Rough figures, taken from calculations and perturbed at random

1. LiTaO3 (R3c), mobile interstitial Pd with charge 0, rhombohedral: approximate r2SCAN (remark: In r2SCAN a form with the displaced host atom further from the guest, or the host further rearranged, lies up to 0.4 eV below the lowest compact form) migration barrier (within the (0 0 1) plane) 0.49 eV
2. BeO (P63mc), interstitial Ga with charge +3, wurtzite: approximate HSE06 hopping barrier for long-range diffusion (within the (0 0 1) plane) 2.36 eV
3. AlN (P63mc), migration of interstitial O, wurtzite, charge -2: approximate r2SCAN migration enthalpy (within the (0 0 1) plane) 1.05 eV
4. hafnon, HfSiO4, La_int^+3: approximate r2SCAN migration energy (along [0 0 1]) 1.73 eV